Approximate values from a learned model for possibly hypothetical materials.

[ML-DFT-r2SCAN] Be2MgP2 [Pnma]: phonon free energy F_ph(298 K) = 41 meV/atom
[ML-r2SCAN+rVV10] ZnLi2SiTe3S [Cm]: phonon free energy F_ph(298 K) = -19 meV/atom
[ML-DFT-r2SCAN] NbMg2Na3O6 [Fddd]: phonon free energy F_ph(298 K) = 42 meV/atom
[ML-DFT-r2SCAN] Y2Ni21B6 [P2/c]: phonon free energy F_ph(298 K) = 14 meV/atom
[ML-r2SCAN+rVV10] VAgAs2O6 [P1]: phonon free energy F_ph(298 K) = 30 meV/atom
[ML-DFT-r2SCAN] AlInMgSe4 [I-4]: phonon free energy F_ph(298 K) = -25 meV/atom
[ML-r2SCAN+U] BeLi6O4 [Pmmn]: phonon free energy F_ph(298 K) = 74 meV/atom
[ML-DFT-r2SCAN] Ag2GeCrO6 [Pmn21]: phonon free energy F_ph(298 K) = 24 meV/atom